Properties predicted by machine learning for materials that may not exist (not simulated directly):

We ran ML-r²SCAN shifted to the HSE06 gap on Na₆Ti₂O₇ [No. 14] and found that its refractive-index anisotropy at 589 nm is 0.031.
We ran ML-r²SCAN+rVV10 shifted to the HSE06 gap on Rb₂Ge₂S₅ [No. 15] and found that its refractive-index anisotropy at 589 nm is 0.055.
We ran ML-r²SCAN+U shifted to the HSE06 gap on Mn₃Ca₂Nb(PO₄)₆ [No. 1] and found that its refractive-index anisotropy at 589 nm is 0.130.
We ran ML-r²SCAN+rVV10 shifted to the HSE06 gap on I₆H₆CdCl₂N₄ [No. 14] and found that its refractive-index anisotropy at 589 nm is 0.68.